# Machine-learning estimates for possibly hypothetical materials

crystal & symmetry & method & result \\
\hline
TiVS4 & C2/m & ML-r2SCAN+rVV10 & unscreened plasma frequency 1.86 eV \\
Ga5As6 & P6_3/mcm & ML-r2SCAN, from the Fermi surface & ⟨ħω_p⟩ 2.78 eV \\
Hf8Ni3Ag & P4/mmm & ML-DFT (r2SCAN) & unscreened plasma frequency 3.60 eV \\
Al6GaSn4Ru3Rh2 & Amm2 & ML-DFT (r2SCAN) & unscreened plasma frequency 3.21 eV \\